Rough figures, taken from calculations and perturbed at random

formula	space group	system	method	binding energy (positive if they attract) (Zn_Si(-1) + O_i(0) → Zn_Si–O_i(-1)) [eV]
diamond cubic Si	Fd-3m	Zn substituting for Si paired with an extra, interstitial O atom	approximate HSE06	0.76